Neural-network predictions for known or invented materials (not first-principles results)

At the ML-r2SCAN level, Cr3RhP4 [P2/m] shows a spin polarisation at Fermi level of 13 %.
According to ML-r2SCAN, Ti4Mn5AlFe [Pmmm] has a spin polarisation at Fermi level of -34 %.